To the reader: each result here is what a machine-learned model estimates the named functional would give, not a calculation or measurement. Some random noise has been added.

The table lists the ML-predicted HSE06 capture energy (drop in energy on adding one neutral interstitial to the neutral cluster) for an extra O atom between lattice sites trapped by a vacancy with two B on neighbouring lattice sites in germanium as 3.85 eV.
We consider a monovacancy with one Mg and one Se substituted in its first shell in Si, for which the ML-predicted HSE06 full dissociation energy (cost of separating the cluster into a vacancy and individual dopants, all neutral) is about 5.5 eV.
ML-predicted HSE06 | the nearest-neighbour pair of one Cd atom in place of a host Ge atom and a single Ta atom replacing Si in SiGe, ordered as zinc blende (the real alloy is random) | pairing energy (isolated neutral defects minus neutral pair, positive if bound) | 1.53 eV
At the ML-predicted HSE06 level, the overall cluster binding energy (all species neutral, positive when more stable than the fully separated parts) for a vacancy with two As and two Se on neighbouring lattice sites in Si (Fd-3m) is 9.03 eV.
The ML-predicted HSE06 functional places the overall cluster binding energy (all species neutral, positive when more stable than the fully separated parts) for the dopant-decorated vacancy Bi2S2V in Si (Fd-3m) at 9.2 eV.
With the ML-predicted HSE06 functional, the binding energy (energy released when two neutral defects form a neutral pair) for a defect pair in Ge with an interstitial B atom next to In occupying one Ge site works out to 0.7 eV.
If ML-predicted HSE06 is used for a substitutional Ba atom and one N atom in place of a host Si atom in adjacent positions in the silicon lattice (remark: all defects neutral), the resulting defect-defect binding energy is 2.9 eV.
Evaluating the capture energy (drop in energy on adding one neutral interstitial to the neutral cluster) for the Mn interstitial held at the vacancy-centred Be4V cluster in Ge (Fd-3m) with ML-predicted HSE06 gives about 2.4 eV.
With ML-predicted HSE06, the binding energy (separated minus paired, all defects neutral) for interstitial Co and one Co atom in an interstitial position on neighbouring sites in SiGe, ordered as zinc blende (the real alloy is random) is 0.80 eV.
For Ta at an interstitial site adjacent to Ba substituting for Si in SiGe, ML-predicted HSE06 gives the pair dissociation energy (energy needed to split the neutral pair into isolated neutral defects) as 2.44 eV.
This section concerns a single S interstitial immediately neighbouring an extra F atom between lattice sites in germanium, whose pair binding energy (neutral charge states, negative if unbound) in ML-predicted HSE06 is about 1.0 eV.
Result for the first-neighbour pair formed by Li at an interstitial site and the Zr_i defect in SiGe, ordered as zinc blende (the real alloy is random), ML-predicted HSE06 level, binding energy (drop in energy from two distant neutral defects to one neutral pair): 1.3 eV.
